Surrogate-model predictions for materials that may not exist (not calculations):

When AgAsSr<sub>2</sub> (R3m, rhombohedral) is calculated with ML-r2SCAN+rVV10, the hole mass is 1.4 m_e. We ran ML-DFT-r2SCAN on HgO<sub>3</sub>Sr<sub>2</sub> (C2/c, monoclinic) and found that its hole mass is 2.7 m_e. When Al<sub>2</sub>CaGeTe<sub>3</sub>Zn (Pc, monoclinic) is calculated with ML-HSE06 with spin-orbit coupling where it matters, averaged at 300 K, over all directions, the mean hole mass in HSE06 is 0.4 mₑ. We ran ML-DFT-r2SCAN on Ca2NpScGaN5 (P-1) and found that its hole mass is 6 m_e. When FeIrSi<sub>2</sub>Ta<sub>2</sub> (Pm, monoclinic) is calculated with ML-DFT-r2SCAN, the hole mass is 2.1 m_e. We ran ML-r2SCAN+rVV10 on CaHSeTl (R3m, rhombohedral) and found that its hole mass is 0.5 m_e. We ran ML-DFT-r2SCAN on Ba<sub>2</sub>F<sub>9</sub>Ta (P-62m, hexagonal) and found that its hole mass is 12 m_e. When Ca<sub>3</sub>Li<sub>4</sub>O<sub>5</sub> (R-3m, rhombohedral) is calculated with ML-DFT-r2SCAN, the hole mass is 1.9 m_e. When Rb2KVF6 (C2/m) is calculated with ML-r2SCAN+U, the hole mass is 40 m_e. We ran ML-r2SCAN+rVV10 on Mg<sub>2</sub>Sc<sub>2</sub>Se<sub>5</sub> (P-1, triclinic) and found that its hole mass is 0.7 m_e. When As<sub>3</sub>Ca<sub>5</sub>F (I4/mcm, tetragonal) is calculated with ML-DFT-r2SCAN, the hole mass is 0.5 m_e. We ran ML-DFT-r2SCAN on AlCsF<sub>6</sub>Hg (Imma, orthorhombic) and found that its hole mass is 4 m_e.